Formula & Symmetry & Case & Functional & Remark & Result \\
\hline
film of W(110) on SrMoO₄(112) & - & - & ML-r²SCAN+rVV10 & this method failed a lab check & work of separation 1.35 J/m² \\
ZnMgSe₂ & P-4m2, No. 115 & - & ML-r²SCAN+rVV10 & without LO-TO splitting & highest zone-center phonon frequency 304 cm-1 \\
Tc₄Mo₃Si & Im-3m, No. 229 & - & ML-DFT (PBEsol) & - & shear modulus 109 GPa \\
Gd₅OS₄ & Fd-3m, No. 227 & - & ML-DFT (PBEsol) & - & shear modulus 53 GPa \\
interface between NbPd₃ and AlGaSb₂(001) & - & - & ML-r2SCAN meta-GGA & - & interface energy 0.03 J/m² \\
vacancy-ordered double perovskite TiCs₂I₆ & - & - & ML-HSE06 hybrid DFT & - & electronic permittivity 4.55 \\
V₄NbHf & F-43m, No. 216 & - & ML-r2SCAN meta-GGA & - & shear modulus 16.8 GPa \\
1L MoSSe (S side down) on a Sc(0001) electrode & - & - & ML-r²SCAN+rVV10 & - & unrelaxed work of separation 3.03 J/m² \\
Ir(111) on WSi-ended W5Si3(110) (W5Si3 structure) & - & - & ML-r²SCAN+rVV10 & this method failed a lab check & work of separation 5.49 J/m² \\
C₁₆H₁₀Br₂F₄Cl₂ & P-1, No. 2 & - & ML-r²SCAN+rVV10 & - & mean electron effective mass 4.0 m_e \\
melt-quenched amorphous S₄₉As₂₅Te₁₅Sb₁₁ & - & - & ML-HSE06 hybrid DFT & a learned potential made the glass & predicted gap without tail states 2.01 eV \\
melt-quenched amorphous Ta₂O₅-B₂O₃ (molar ratio 86:14) & - & - & ML-r²SCAN+rVV10 & a learned potential made the glass & Young's modulus 87 GPa \\
face-centered tetragonal In & - & W as a dilute alloying solute & ML-r2SCAN meta-GGA & - & heat of solution from its element 3.10 eV \\
melt-quenched amorphous SiO₂-SrO-Al₂O₃ (molar ratio 71.6:23.2:5.3) & - & - & an ML model of a learned potential & - & density 2.81 g/cm³ \\
TaSc₃Ba₃Ge₂O₁₄ & P321, No. 150 & - & ML-r²SCAN+U & without LO-TO splitting & highest zone-center phonon frequency 829 cm-1 \\
Cu₃Mn₂Sc₂RbO₁₂ (20-1) surface & Cm, No. 8 & - & ML-r²SCAN+U & - & ionization energy 5.40 eV \\
film of Ni(001) on Ta₂O₅(111) & - & - & ML-r²SCAN+rVV10 with HSE06 band edges & - & electron barrier 1.11 eV \\
GaFeO₄ & P2₁/c, No. 14 & - & ML-r2SCAN meta-GGA & - & mean electron effective mass 1.94 m_e \\
Ta₂ThO₇ (100) surface & C2/m, No. 12 & from the bulk band edges & ML-HSE06 hybrid DFT & - & ionization energy 7.87 eV \\
Sn₂KGe₃ (100) surface & P2₁/m, No. 11 & - & ML-r2SCAN meta-GGA & - & work function 2.84 eV \\
ZnPrCsS₃ & Cmcm, No. 63 & - & ML-r²SCAN+rVV10 & - & shear modulus 17.2 GPa \\
Mn₆Ta₅Ti (041) surface & Cmmm, No. 65 & - & ML-RPBE & - & adsorption energy of OH by RPBE -1.67 eV \\
Sn₃Cu₆O₁₂F₂ & P4₂/mnm, No. 136 & calculated at 300 K & ML-r2SCAN meta-GGA & - & isotopically pure lattice thermal conductivity 7.8 W/(m K) \\
GaPO₄ & P3₁21, No. 152 & V_{O}, at the chemical potential limit most favorable to the defect & ML-r²SCAN with HSE06 band edges & further charges may be stable & formation energy with Fermi level in mid gap 1.12 eV \\